At the ML-r2SCAN level, TaNiPt6 (space group No. 69) shows a free-carrier plasma frequency of 3.7 eV. According to ML-HSE06, Zr on Lu's site in LuTaO4 (space group I41/a) (remark: further charges may be stable) has a (0/-) acceptor level above the valence band of 5.7 eV. According to ML-r2SCAN+rVV10, In6GeAt6C3 (space group No. 2) has a CBM effective mass of 0.3 m₀. According to ML-r2SCAN, Sb on ZnTe(110) has an interfacial energy γ of 0.6 J/m^2. At the ML-r2SCAN+rVV10 with HSE06 band edges level, Pmmn Ag3Sn(100) on I-4 ZnIn2Te4(100) (remark: this method failed a lab check) shows an electron Schottky barrier of 0.8 eV. According to ML-r2SCAN, Ti9Co4Ge24N3 (space group No. 25) has a bulk elastic modulus of 132 GPa. According to ML-r2SCAN, Y2Rh2In (space group No. 15) has a shear modulus of 31 GPa. According to ML-r2SCAN, quasi-harmonic to first order, Hf2PbN (space group No. 194) has an average linear CTE at 300 K (r2SCAN) of 9 ppm/°C. At the ML-r2SCAN level, a Ni3Ru/amorphous ZrO2 gate stack (remark: a learned potential made the glass; this method failed a lab check) shows an effective work function of 4.4 eV. According to ML-HSE06 with spin-orbit coupling where it matters, averaged at 300 K, over all directions, Li2In2Si2S5 (space group No. 9) (carriers: holes) has a HSE06 mean hole effective mass m_h* of 0.7 m₀. According to ML-RPBE, a (1 1 2)-oriented surface of TiIr2N (space group No. 139) has an adsorption energy of COOH calculated with the RPBE functional of -1.2 eV. According to ML-r2SCAN+rVV10, AgAlTe2 (space group No. 1) has a direction-averaged coefficient of linear thermal expansion (CLTE) at 300 K of 8 ppm/°C. At the ML-r2SCAN level, CaPdAg2 (space group Cmmm) shows a resistivity ρ at 300 K of 7 micro-ohm cm. According to ML-HSE06 + SOC, the In0.1875Al0.125Ga0.6875P/AlAs0.1875P0.625Sb0.1875 heterojunction, pseudomorphic on GaP(001) (remark: this method failed a lab check) has a VBM of the first layer relative to the second layer of -0.3 eV. According to ML-r2SCAN with HSE06's shift, amorphous P60Y22La18 oxynitride with 31% N (remark: a learned potential made the glass; this method failed a lab check) has a predicted Tauc-plot optical bandgap of 5.0 eV. At the ML model of the study of adsorption in HSE06 (starting from r2SCAN's structures) level, a (0 1 0)-oriented surface of ScNbO4 (space group No. 13) shows an adsorption energy E_ads of F at the HSE06 level of 1.7 eV. At the ML-r2SCAN level, a (1 1 1)-oriented surface of Al2Cu2SnPdPt18 (space group No. 51) shows a surface energy σ of 1.8 J/m^2. At the ML-r2SCAN with HSE06 band edges level, V on Hf's site in SrHfN2 (space group R-3m) (remark: further charges may be stable) shows a (0/-) acceptor level above the valence band of 1.1 eV. At the ML-r2SCAN level, paired Pd-on-W and W-on-Pd antisites in WPd (space group No. 123) (charge: 0) shows a defect formation energy E_form of a closely spaced antisite pair of 0.9 eV. According to ML-PBEsol, Sr3AlZn2Ga3 (space group No. 5) has a shear modulus of 29 GPa. According to ML-r2SCAN+rVV10 with HSE06 band edges, trigonal BaMg2As2(10-11) contacted by δ-Ni2Si(101) (remark: this method failed a lab check) has an electron Schottky barrier of 0.5 eV. According to ML-DD-RSH-CAM, Ca vacancy in CaInAlO4 (space group Cmcm) (remark: further charges may be stable) has a (+/0) donor level above the valence band of 1.7 eV. According to ML-r2SCAN, Ti5InSb2 (space group I4/mcm) has a bulk elastic modulus of 118 GPa. At the ML-r2SCAN+U level, SrTi8Mo7F61 (space group No. 194) shows a CBM effective mass of 19 m₀. At the ML-r2SCAN+rVV10 level, a (10-12)-oriented surface of YCd2 (space group No. 191) shows an electron work function of 3.5 eV. At the ML-r2SCAN+rVV10 level, Fm-3m ScSb(100) on R-3m GaGeTe(0001) (remark: this method failed a lab check) shows a work of separation (WoS) of 0.3 J/m^2. According to ML-r2SCAN+rVV10, non-crystalline Si0.56P0.44O1.87N0.23 (remark: a learned potential made the glass) has an E-modulus of 70 GPa. According to ML-r2SCAN, the (100) surface of BePtBr6 (space group Ibam) has a VBM depth below vacuum of 6.9 eV. According to ML-r2SCAN+rVV10, a neutral selenium-site vacancy (VSe) in Na2MgOsPd3Se8 (space group No. 62) (selenium-rich environment) has a formation enthalpy of 2.0 eV. At the ML-DD-RSH-CAM with spin-orbit coupling level, NaGe5AsO (space group No. 160) shows a predicted E_g of 0.9 eV. At the ML-r2SCAN+rVV10 with HSE06 band edges level, orthorhombic LaCrO3(100) on top of cubic CaSe(100) shows a VBM of the film relative to the substrate of -1.5 eV. At the ML-r2SCAN+rVV10 level, non-crystalline (SiO2)0.479(B2O3)0.227(CaO)0.294 (remark: a learned potential made the glass) shows an E_form of -2.9 eV per atom.